Estimated by a model fitted to DFT

We ran ML-r2SCAN+rVV10 on a Pd3Te2(010) (Cmcm)/CuTe(001) (Pmmn) junction and found that its work of separation per unit area is 0.71 J m-2. When Fd-3m MgAl2O4(100) on Pca21 CoAsS(100) is calculated with ML-r2SCAN+rVV10, the work of separation per unit area is 1.54 J m-2.